Compound & Space group & Functional & Remark & Result \\
\hline
AlGaAs (Al fraction 0.75)/ZnCdSe (Zn fraction 0.625) heterojunction, pseudomorphic on GaAs(001) & - & ML-HSE06+SOC & this method failed a lab check & valence band offset ΔEv (positive if lower in Zn0.625Cd0.375Se) 0.5 eV \\
amorphous Zr8MgNb & - & ML-DFT (r2SCAN) & a learned potential made the glass & mass density ρm 6.3 g/cm3 \\
Ca6In2S17Sn4 & #160 & ML-hybrid DFT (HSE06) & - & estimated E_gap 1.5 eV \\
CuLaSe3Sn & #11 & ML-hybrid DFT (HSE06) & without LO-TO splitting & maximum zone-center phonon frequency (no LO-TO splitting) 182 cm^-1 \\
Co3O8Ti (11-20) surface & #186 & ML-DFT (r2SCAN) & - & ionisation energy 6.8 eV \\
In0.0625Ga0.9375As0.5625Sb0.4375/GaAsSb (Sb fraction 0.5625) heterojunction, pseudomorphic on In0.8125Ga0.1875As(001) & - & ML-HSE06+SOC & this method failed a lab check & valence band offset ΔEv (positive if lower in GaAs0.4375Sb0.5625) 0.0 eV \\
Al6Au3Cu9Mg16Sn2 & #216 & ML-DFT (r2SCAN) & - & free-carrier plasma frequency 4.0 eV \\
SrB12H12 & P31c & ML-DFT (r2SCAN) & - & hole effective mass 9 m0 \\